Estimates, from a fitted model

For each compound: ML-estimated θ_D [kelvin]; ML-estimated volume per atom [Å³]; ML-estimated bulk modulus B [GPa]
Er10S19: 300 19.68 92
HfV6Cd6: 310 17.26 116
Ba0.92Ni4Sb7.44Sn4.56: 260 23.5 82
C2/m Ag3Ca2PO6: 310 14.08 94
BaCoGe: 190 25.8 30.2
HfOSi: 500 13.39 200
LaRe2Cl2: 200 22.0 81
NaCoSb: 230 21.5 38.7